# A fitted model's guesses for materials that may not exist

When monoclinic Zr7Sc10Cu2 in #12 is calculated with ML-r2SCAN, the CIE L* is 79.7. We ran ML-r2SCAN+rVV10 shifted to the HSE06 gap on triclinic C9H16B4 in #2 and found that its optical absorption edge at 10 μm⁻¹ (direct transitions only) is 5.49 eV.